Estimates, from a fitted model

Columns: ML-estimated enthalpy of formation ΔH_f [eV per atom]; ML-estimated compression modulus [gigapascals]; ML-estimated volume per atom V₀ [Å³/atom]; ML-estimated thermal conductivity k [W m⁻¹ K⁻¹]; ML-estimated shear modulus [GPa]
F6MgZr is -4.0 54 15.60 5.9 39
Nd2ZnIr0.8As0.2O6 is -2.6 166 12.27 2.6 50
HfAl2.5Cu0.5 is -0.46 113 16.61 29 74
ErIO (#129) is -3.0 40.6 23.4 3.0 25
Ba16Ta5N19 (#2) is -1.1 61 21.3 1.7 27
NbO4 is -1.8 32.1 14.78 3.2 23
Nb4InIrO13 is -2.4 169 11.81 1.9 71
Co2Mo is -0.03 246 12.17 20 110
Ag3H10Cl5O16 is -0.36 18.7 12.15 0.68 6.9
CaMgCu is -0.13 41.0 23.3 67 20
P5Br19 is -0.44 8.4 33.4 1.0 4.6
EuSc3 is -0.06 36.6 29.5 6.0 22
LiSb3Te6Se2 is -0.27 31.6 29.6 0.67 14
GdSbO4 is -2.7 147 13.14 5.7 64
Hf6Ta2FeBi6 is -0.36 97 22.7 3.8 45
bismuth selenochloride (BiSeCl) is -0.67 30.0 27.4 1.0 13